{"formula": "interface of InxGa1−xAs (x = 0.3125) with In0.3125Al0.5625Ga0.125As0.3125P0.6875, strained to GaAs (001)", "xc": "ML-HSE06 + SOC", "remark": "this method failed a lab check", "conduction band discontinuity ΔEc (positive if higher in In0.3125Al0.5625Ga0.125As0.3125P0.6875) [eV]": 0.46}
{"formula": "interface of ZnSe with Si1−xGex (x = 0.75), strained to GaAs (001)", "xc": "ML-HSE06 + SOC", "remark": "this method failed a lab check", "conduction band discontinuity ΔEc (positive if higher in Si0.25Ge0.75) [eV]": -0.04}
{"formula": "interface of AlP with AlAs1−xSbx (x = 0.5625), strained to InP (001)", "xc": "ML-HSE06 + SOC", "remark": "this method failed a lab check", "conduction band discontinuity ΔEc (positive if higher in AlAs0.4375Sb0.5625) [eV]": 0.67}
{"formula": "Al0.1875Ga0.8125As/Zn0.1875Mg0.8125S on GaAs(001)", "xc": "ML-HSE06 + SOC", "remark": "this method failed a lab check", "conduction band discontinuity ΔEc (positive if higher in Zn0.1875Mg0.8125S) [eV]": 0.25}
{"formula": "interface of Al0.0625Ga0.9375As0.5625Sb0.4375 with In0.125Al0.6875Ga0.1875As0.4375Sb0.5625, strained to In0.875Al0.125P (001)", "xc": "ML-HSE06 + SOC", "remark": "this method failed a lab check", "conduction band discontinuity ΔEc (positive if higher in In0.125Al0.6875Ga0.1875As0.4375Sb0.5625) [eV]": 0.40}
{"formula": "Zn0.75Mg0.25S0.3125Te0.6875/InAs0.125P0.875 on In0.25Al0.75As(001)", "xc": "ML-HSE06 + SOC", "remark": "this method failed a lab check", "conduction band discontinuity ΔEc (positive if higher in InAs0.125P0.875) [eV]": -0.74}
{"formula": "interface of MgS1−xSex (x = 0.5625) with InxGa1−xP (x = 0.9375), strained to In0.9125Al0.0875As (001)", "xc": "ML-HSE06 + SOC", "remark": "this method failed a lab check", "conduction band discontinuity ΔEc (positive if higher in In0.9375Ga0.0625P) [eV]": -0.93}
{"formula": "interface of AlSb with AlxGa1−xSb (x = 0.625), strained to In0.625Al0.375Sb (001)", "xc": "ML-HSE06 + SOC", "remark": "this method failed a lab check", "conduction band discontinuity ΔEc (positive if higher in Al0.625Ga0.375Sb) [eV]": -0.12}
{"formula": "interface of GaAs1−xPx (x = 0.75) with AlP, strained to GaAs (001)", "xc": "ML-HSE06 + SOC", "remark": "this method failed a lab check", "conduction band discontinuity ΔEc (positive if higher in AlP) [eV]": -0.47}
{"formula": "MgS0.75Te0.25/InAs0.1875P0.8125 on GaAs(001)", "xc": "ML-HSE06 + SOC", "remark": "this method failed a lab check", "conduction band discontinuity ΔEc (positive if higher in InAs0.1875P0.8125) [eV]": -0.83}
{"formula": "interface of AlxGa1−xAs (x = 0.3125) with AlAs1−xPx (x = 0.5625), strained to AlAs0.8125P0.1875 (001)", "xc": "ML-HSE06 + SOC", "remark": "this method failed a lab check", "conduction band discontinuity ΔEc (positive if higher in AlAs0.4375P0.5625) [eV]": -0.42}
{"formula": "Al0.75Ga0.25Sb/GaAs0.25Sb0.75 on InP(001)", "xc": "ML-HSE06 + SOC", "remark": "this method failed a lab check", "conduction band discontinuity ΔEc (positive if higher in GaAs0.25Sb0.75) [eV]": -0.22}
{"formula": "interface of ZnxCd1−xSe (x = 0.25) with In0.375Al0.625As0.75Sb0.25, strained to InAs (001)", "xc": "ML-HSE06 + SOC", "remark": "this method failed a lab check", "conduction band discontinuity ΔEc (positive if higher in In0.375Al0.625As0.75Sb0.25) [eV]": 0.53}
{"formula": "interface of InAs with In0.4375Ga0.5625P0.4375Sb0.5625, strained to AlSb (110)", "xc": "ML-HSE06 + SOC", "remark": "this method failed a lab check", "conduction band discontinuity ΔEc (positive if higher in In0.4375Ga0.5625P0.4375Sb0.5625) [eV]": 0.48}
{"formula": "interface of CdxMg1−xS (x = 0.625) with Si, strained to Si0.21875Ge0.78125 (001)", "xc": "ML-HSE06 + SOC", "remark": "this method failed a lab check", "conduction band discontinuity ΔEc (positive if higher in Si) [eV]": -0.25}
{"formula": "interface of ZnSe with InxAl1−xAs (x = 0.5625), strained to InP (001)", "xc": "ML-HSE06 + SOC", "remark": "this method failed a lab check", "conduction band discontinuity ΔEc (positive if higher in In0.5625Al0.4375As) [eV]": -0.10}